Rough figures, taken from calculations and perturbed at random

1. 2H-WSe₂ [P6₃/mmc], substitutional O impurity at the Se site paired with a W vacancy: approximate HSE pairing energy for (O_Se–V_W)[0] from O_Se[0] + V_W[0] (positive = bound) 0.16 eV
2. C [Fd3̄m], substitutional As paired with substitutional Be: approximate HSE pairing energy for neutral pair from neutral constituents (positive = bound) 5.74 eV
3. 4H-SiC, substitutional P impurity at the Si site paired with a C vacancy: approximate HSE pairing energy for E_F = E_v + E_g/2 (positive = bound) 0.62 eV
4. diamond cubic Si [Fd-3m], C on Si's site next to a vacancy of Si: approximate HSE (-/2-) charge transition level above the VBM 0.84 eV
5. rutile SnO2 [P42/mnm], Al on Sn's site next to F on O's site: approximate HSE pairing energy for (Al_Sn–F_O)[0] from Al_Sn[-] + F_O[+] (positive = bound) 1.14 eV
6. C-type Sc₂O₃, substitutional F impurity at the O site: approximate HSE (0/-) charge transition level above the VBM 5.87 eV
7. wurtzite AlN [P63mc], Li on Al's site next to Mg on Al's site: approximate HSE pairing energy for (Li_Al–Mg_Al)[0] from Li_Al[0] + Mg_Al[0] (positive = bound) 0.28 eV
8. diamond-cubic Ge, substitutional In paired with substitutional In: approximate HSE pairing energy for (In_Ge–In_Ge)[2-] from In_Ge[-] + In_Ge[-] (positive = bound) -0.96 eV